Estimates, from a fitted model

Columns: ML-estimated band-gap energy [eV]; ML-estimated melting point T_m [K]; ML-estimated enthalpy of formation ΔH_f [eV per atom]
Pb0.94Sn0.09Se0.91Te0.06 is 0.15 1233 -0.48
Ba2Al2S5 is 4.12 1521 -1.95
Tb3WBr3O6 is 3.23 1665 -2.98
LuSbSr2Se6 is 1.33 1323 -1.50
LuIn3S3Pt4Se7 is 1.20 1251 -0.71
Ba0.98Mg0.02O is 4.20 2128 -2.85
NdSClO3 is 5.44 1073 -2.47
Cu0.47Ni0.53O is 1.77 1666 -1.06
Ba2MgSe3 is 3.11 1619 -2.05
PSe5ClO6 is 3.24 596 -0.91
Cd0.1In0.9Te0.06As0.94 is 0.53 1096 -0.27
BiSb4Se8 is 0.97 893 -0.25
Ag2Zn0.5Cd0.5SnSe4 is 1.16 1087 -0.39
Li2Cr2GeN6 is 1.92 1339 -0.49
K2Si2Pd is 1.36 1038 -0.28
Ca9BH3N6 is 2.28 1393 -0.99
antimony sulfochloride is 2.27 638 -0.62
GdBiO4 (P2/c) is 2.45 1718 -2.21
CsZn3.2Cd0.8In5Te12 is 1.55 1056 -0.53
Cs3Ta9(TeO8)4 is 3.73 1598 -2.52
SnPb2S4 is 1.21 950 -0.49
Sb0.2P0.8 is 0.45 930 -0.04
Sn0.85Cu0.15S2 is 1.43 964 -0.45
SrMn0.9Cu0.1SO is 2.11 1697 -2.18
Ge3O9PtRb2 is 2.84 1324 -1.75
SbSeRh is 0.74 1583 -0.63
CsErGeSe4 is 2.21 1247 -1.31
Li6CuI8 is 3.65 667 -1.21
Cu3Pt0.0036Pd0.0164N is 1.27 1298 0.19
V2Li3CuS12 is 1.40 865 -0.78
NaAuCr4O14 is 1.63 679 -1.49
Cs1.95K0.05AgBiBr6 is 2.14 822 -1.26